Estimated by a model fitted to DFT

wurtzite AlN (space group P63mc), Fe on Al's site next to interstitial H; estimated HSE06 (remark: shallow levels aren't counted); E_CBM - E(-/0) 1.43 eV
2H-MoS2 (space group P63/mmc), Be on Mo's site next to W on Mo's site; estimated HSE06; binding energy for Be_Mo× + W_Mo× → (Be_Mo–W_Mo)× (positive means attraction) -0.03 eV